In1 La2 O1 Sc1 (space group P4/mmm) / ML-r²SCAN / formation energy per atom -1.5 eV atom⁻¹
C19H17N (space group P21) / ML-r²SCAN+rVV10 / predicted electronic band gap 3.1 eV